# Output of a DFT surrogate for real and hypothetical materials (not calculations)

- YC2 on diamond(001): ML-r²SCAN with HSE06 band edges (remark: this method failed a lab check) electron barrier 4.44 eV
- tetragonal Sr3Au2GeCu (space group P4/mnc, no. 128): ML-DFT (r2SCAN) bulk modulus 46.1 GPa
- monoclinic thorium hafnium oxide (ThHf2O6) (space group C2/m, no. 12): ML-DFT (r2SCAN) mean lattice thermal conductivity with one isotope of each element at 300 K by the Boltzmann equation in r2SCAN 8.3 W/(m K)
- rhombohedral rubidium lithium hafnium telluride (Rb2Li6HfTe6) (space group R-3, no. 148): ML-r²SCAN+rVV10 shear modulus 14.8 GPa
- BL LiCN2H3: ML-r²SCAN+rVV10 (remark: this method failed a lab check) work of separation 0.283 J/m²
- orthorhombic ceria (CeO2) (space group Pbca, no. 61), (001) facet: ML-DFT (r2SCAN) ionization energy 6.53 eV
- ZrFe4Pd6 (space group Fmm2): ML-DFT (r2SCAN) bulk modulus 168 GPa
- tetragonal titanium diantimonide (TiSb2) (space group P4/nmm, no. 129): ML-DFT (r2SCAN) plasma frequency 2.75 eV